a-As35Sc23Se38Si4 was studied in ML-r²SCAN with HSE06's shift (remark: a learned potential made the glass; this method failed a lab check), where its predicted Tauc gap energy ET equals 1.70 eV. The (001) surface of Ni4Zr3TiO12 [P21] was studied in ML-DFT-r2SCAN, where its E_vac − E_VBM equals 5.99 eV. A neutral V_{N} center in orthorhombic Zr2EuN [Cccm] (μ_N at the N-rich limit) was studied in ML-DFT-r2SCAN, where its E_form equals 4.25 eV. Fm-3m VN(100) on P-3m1 AgScSe2(10-12) was studied in ML-r²SCAN+rVV10 (remark: this method failed a lab check), where its work of separation (WoS) equals 0.91 J m-2.